| compound | functional | electron barrier [eV] |
|---|---|---|
| Sn(100) on MgWO4(010) (wolframite structure) | ML-r2SCAN+rVV10 with HSE06 band edges | 0.9 |
| Pd(001)–NaTaO₃(001) (orthorhombic perovskite structure) interface | ML-r2SCAN+rVV10 with HSE06 band edges | 0.8 |
| Ga(010)–MgWO₄(−111) (wolframite structure) interface | ML-r2SCAN+rVV10 with HSE06 band edges | 0.7 |
| CuZn(110)–Li₂SiO₃(100) (lithium metasilicate structure) interface | ML-r2SCAN+rVV10 with HSE06 band edges | 3.6 |